Estimates, from a fitted model

# ML-estimated out-of-plane lattice constant [angstroms]; ML-estimated atomic volume [Å³]; ML-estimated energy of formation [eV/atom]; ML-estimated polycrystalline bulk modulus [GPa]; ML-estimated highest optical phonon frequency [cm-1]
tetragonal HoSiNiB (P4/nmm, #129) | 8.8 13.99 -0.76 140 650
tetragonal MnAl7Cu2 (P4/mnc, #128) | 9.3 14.94 -0.18 100 380
tetragonal CuBiWO (P4/nmm, #129) | 9.9 16.71 -0.50 110 480
TbH3 (P-3c1) | 6.2 9.82 -0.62 80 1500
hexagonal SrPtBi (P63/mmc, #194) | 7.5 27.1 -0.83 64 160
tetragonal Ti2Ge (I4/mcm, #140) | 4.81 16.20 -0.66 130 360
PbH8O6 (P63cm) | 7.2 8.75 -1.01 35 3100